Rough figures, taken from calculations and perturbed at random.

Property: migration barrier (in all three dimensions); system: interstitial As diffusion in garnet Y3Al5O12 (Ia-3d, No. 230, charge state -1) (remark: In r2SCAN a form with the displaced host atom further from the guest, or the host further rearranged, lies up to 0.4 eV below the lowest compact form; The lowest form's or the saddle's largest moves, in the smaller cell and then in HSE06, add up to over 0.8 Å, so HSE06's value is less sure); approximate r2SCAN value: 0.89 eV.
As for a monoclinic ZnAs2(100)/trigonal Sm2O2Se(01-11) junction (remark: 4f levels left out), the conduction offset (film less substrate) with approximate r²SCAN+rVV10 with HSE06 band edges comes out at -0.58 eV.
[approximate r2SCAN] The energy relative to the main interface site (in place of Ge, in the sixth atomic layer of Ge) for P substituting for Ge or Si at the interface between Si0.5Ge0.5 and the Ge(001) substrate (1.55×10¹⁴ per cm²) (remark: the alloy is an ordered stand-in) is 0.21 eV.
When interstitial N diffusion in anatase titania (I41/amd, No. 141, charge state -1) is treated with approximate r2SCAN, the migration barrier (within the (0 0 1) plane) is about 1.52 eV.
For an Al–vacancy defect pair (Al_{Zn}–v_{Se}) in zinc-blende ZnSe, we find the approximate HSE06 metastable transition level below conduction band (+3/+2) to be about 2.08 eV.
For Sn for Ge in plane 1 (site 4, with 3 Ti, 2 Ge and 1 Si as neighbours) at a contact of amorphous Ti0.50(Si,Ge)0.50 on Si0.5Ge0.5, sample 9, we find the approximate r²SCAN (Ansatz, on VASP's structure, spin orbit: False) segregation energy from the bulk to be about 0.02 eV.
Evaluating the segregation energy (from the interior of Si0.75Ge0.25) for B in place of Ge or Si at the interface of Si on Si0.75Ge0.25(001) (1.66×10¹⁴ per cm²) (remark: the alloy is an ordered stand-in) with approximate r2SCAN gives about -0.04 eV.
In approximate r2SCAN, the metastable transition level above valence band (+1/0) associated with a S–vacancy defect pair (S_{As}–v_{As}) in CuAu-type In0.5Ga0.5As (an ordered alloy) is 0.48 eV.
Applied to the Ga0.0625Al0.9375As/GaP0.0625As0.9375 heterojunction, pseudomorphic on GaAs(001), approximate HSE06 + spin-orbit coupling gives the hole barrier from the first layer into the second as about -0.52 eV.
Note that the approximate HSE06 binding energy (positive if they attract) (between neutral defects) for an Al–C defect pair (Al_{Si}–C_{N}) in beta-silicon nitride (P63/m, No. 176) is about 1.4 eV.
The approximate HSE06 data give the migration barrier (within the (0 0 1) plane) for interstitial Si diffusion in rhombohedral yttrium oxyfluoride (R-3m, No. 166, charge state 0) (remark: In r2SCAN a form with the displaced host atom further from the guest, or the host further rearranged, lies up to 0.4 eV below the lowest compact form; In r2SCAN the search met a form with two or more host atoms on other elements' sites, 1.7 eV under the path's top) as about 0.32 eV.
We consider BiOBr on Bi2Te3 (remark: this method failed a lab check: barrier for holes), for which the approximate r²SCAN+rVV10 with HSE06 band edges hole barrier from the lower sheet into the upper is about 2.2 eV.
